Estimates, from a fitted model

ML-estimated formation enthalpy [eV/atom]
Cl6 Cs2 Pr1 Rb1 [Fm-3m, cubic]: -2.5
K3 N1 O3 W1: -1.8
Cl8 K4 Pd1 Zn1: -1.7
Rb2I3Br4Cl3: -0.9
Mg2 O1: -1.9
B1 Hg2: 0.22
Dy1 K1 O8 S2 [C2/m, monoclinic]: -2.4
Co2 In1: 0.06
LiIn5Te8: -0.50
O7 Pt2 Y2: -2.3
Rb2Cd3: -0.12
Pt1 Sb3: -0.41
HfO3 [Pm-3m]: -2.8
Al1 Cd1 F1 Ge1 O4: -2.5
Ni1 Pr1 Si2: -0.8
Mn2 Os1 S6: -0.63
Ge5 Se12 Tl4: -0.37
Ga1 Nd1 O6 Sc2: -3.5
Ba1 H2 I2 O1: -1.6
B2 I1 O4 Pr1: -2.8
Mg3 O14 P2 Pb3 W1: -2.4
Cl2 Mn2 O1: -1.7
O4 Pd3 [Pm-3n, cubic]: -0.52
Co5Si3: -0.45
Mg2Hg2OF6: -2.5
Ga1 Zn4: -0.06
Al3 Nb5: -0.30
Hg2 Pd5 [P63cm, hexagonal]: -0.21
F3 H12 Nd1 O6: -1.6
tellurium disulfide (TeS2): 0.00
Ho1 N2 Ni1: -1.0
Ba1 O7 Sc2 Tb2: -3.8